{"formula": "ZrTi2Ta2MoO14", "sg": "P2_1/m, monoclinic", "case": "Mo vacancy (VMo)", "xc": "ML-r2SCAN+rVV10 with HSE06 band edges", "remark": "further charges may be stable", "transition level above valence band (0/-1) [eV]": 1.65}
{"formula": "Ca2NbN3", "sg": "C2/c, monoclinic", "case": "N-site C (CN)", "xc": "ML-HSE06 hybrid DFT", "remark": "further charges may be stable", "transition level above valence band (0/-1) [eV]": 0.78}